Learned estimates of DFT results:

Formula; Symmetry; Method; Lowest plasmon excitation energy [eV]
ZrW3Ru2; P4/mmm, tetragonal; ML-r²SCAN; 14.7
Y2Pd4Zn5; Fmmm, orthorhombic; ML-r²SCAN; 11.5
La6Ta3MnGe3S17; Imm2, orthorhombic; ML-r²SCAN+rVV10; 16.5
Ir4Pt5; I4/mmm, tetragonal; ML-r²SCAN; 19.3
CsZnTl4; Immm, orthorhombic; ML-r²SCAN; 8.2
BaBiMn2O6; I4mm, tetragonal; ML-r²SCAN+U; 6.6
ScGa3Al2; Cmmm, orthorhombic; ML-r²SCAN; 14.9
CeTa2Al4; I4/mmm; ML-r²SCAN; 16.2